formula; symmetry; system; functional; remark; result
Ba7SrAsIr2; R-3c; -; ML-r2SCAN+rVV10; -; plasma energy ħω_p 1.64 eV
Cr2O4Sn; Cmce, orthorhombic; Sn_Cr defect, defect formation energy minimized over growth conditions; ML-r2SCAN with HSE06 band edges; further charges may be stable; ΔH_f (E_F = E_VBM + E_g/2) 1.37 eV